Approximate values from a learned model for known or invented materials:

Within ML-r2SCAN+rVV10, amorphous Sn56Fe19In19Ga6 oxide (remark: a learned potential made the glass) is found to have a density of 6.4 g/cm³. Within ML-r2SCAN+rVV10, non-crystalline 80.2ZrO2·19.8La2O3 (remark: a learned potential made the glass) is found to have a density of 5.8 g/cm³. amorphous Si48Se18Te34 was studied in ML-r2SCAN+rVV10 (remark: a learned potential made the glass), where its density equals 3.8 g/cm³. Within ML-r2SCAN+rVV10, amorphous Sn42Hf26Bi24In8 oxide (remark: a learned potential made the glass) is found to have a density of 7.8 g/cm³.